# ML estimates for real and hypothetical materials

Within ML-r2SCAN with HSE06 band edges, F on O's site in ZnTeO4 (I41/a) (in the growth that favours it most) (remark: further charges may be stable) is found to have a defect formation energy ΔHD,q (q = 0, EF = EV) of 1.0 eV.